Output of a DFT surrogate for materials that may not exist:

Ru(0001) on BeAl2O4(100) (olivine structure) / ML-r²SCAN+rVV10 (remark: this method failed a lab check) / work of separation: 1.7 J/m2
a-Al2O3 with a crystalline HfW overlayer / ML-r2SCAN (remark: a learned potential made the glass) / work of separation W_sep without relaxation: 3.9 J/m2
C4Cu4Hf2Ni (Immm, #71) / ML-r2SCAN / E_f: -0.2 eV atom⁻¹
BiHf3O16SbSi3 (P-4m2, #115) / ML-HSE06 / predicted bandgap: 4.6 eV
Ti5Si (R32), (02-21) surface / ML-r2SCAN / E_vac − E_F: 3.7 eV
BeCaO5Y2 (Pnma, #62) / ML-r2SCAN / predicted bandgap: 4.2 eV
a-HfO2 with an Os3In overlayer / ML-r2SCAN (remark: a learned potential made the glass) / work of separation W_sep without relaxation: 0.9 J/m2
glassy Se-Ta (23 at.% Ta, balance Se) / ML-r²SCAN+rVV10 (remark: a learned potential made the glass) / ΔE_f: -0.6 eV atom⁻¹